Predictions of a model fitted to DFT for known or invented materials (not simulated directly):

According to ML-HSE06 + SOC, In0.375Ga0.625As/In0.625Ga0.375As0.5P0.5 on GaAs(001) (remark: this method failed a lab check) has a conduction band offset of In0.625Ga0.375As0.5P0.5 with respect to In0.375Ga0.625As of 0.1 eV.
At the ML-HSE06 + SOC level, the Hg0.3125Zn0.1875Mg0.5S0.4375Se0.3125Te0.25–In0.5625Al0.375Ga0.0625As heterointerface (substrate: InP(110)) (remark: this method failed a lab check) shows a conduction band offset of In0.5625Al0.375Ga0.0625As with respect to Hg0.3125Zn0.1875Mg0.5S0.4375Se0.3125Te0.25 of 0.1 eV.
At the ML-HSE06 + SOC level, the Si0.0625Ge0.84375Sn0.09375–In0.5625Ga0.4375As0.0625P0.9375 heterointerface (substrate: Ge(001)) (remark: this method failed a lab check) shows a conduction band offset of In0.5625Ga0.4375As0.0625P0.9375 with respect to Si0.0625Ge0.84375Sn0.09375 of 0.1 eV.
According to ML-HSE06 + SOC, the InGaSb (In content 31.25%)–InAlAs (In content 50%) heterointerface (substrate: GaAs(001)) (remark: this method failed a lab check) has a conduction band offset of In0.5Al0.5As with respect to In0.3125Ga0.6875Sb of 0.1 eV.
At the ML-HSE06 + SOC level, In0.25Al0.6875Ga0.0625N/Mg0.375Zn0.625O on ZnO(0001) (remark: this method failed a lab check) shows a conduction band offset of Mg0.375Zn0.625O with respect to In0.25Al0.6875Ga0.0625N of 0.1 eV.
At the ML-HSE06 + SOC level, MgTe/Hg0.6875Zn0.3125Se0.0625Te0.9375 on CdTe(001) (remark: this method failed a lab check) shows a conduction band offset of Hg0.6875Zn0.3125Se0.0625Te0.9375 with respect to MgTe of -1.6 eV.
At the ML-HSE06 + SOC level, the InAsSb (Sb content 6.25%)–InAsP (P content 31.25%) heterointerface (substrate: InP(001)) (remark: this method failed a lab check) shows a conduction band offset of InAs0.6875P0.3125 with respect to InAs0.9375Sb0.0625 of 0.2 eV.
At the ML-HSE06 + SOC level, the In0.1875Al0.125Ga0.6875As–AlGaP (Al content 62.5%) heterointerface (substrate: GaAs(001)) (remark: this method failed a lab check) shows a conduction band offset of Al0.625Ga0.375P with respect to In0.1875Al0.125Ga0.6875As of -0.1 eV.